Within ML-HSE06 + SOC, the junction between In0.25Al0.75N and Mg0.3125Cd0.25Zn0.4375O on In0.125Ga0.875N(10−10) (remark: this method failed a lab check) is found to have a hole barrier from the first layer into the second of -0.03 eV.

Within ML-r²SCAN on a learned potential's paths, Be vacancy (Va(Be)) diffusion in cubic BeSe (beryllium selenide) (F-43m) (ion charge: 2, path: the easiest) is found to have a migration barrier of 1.67 eV.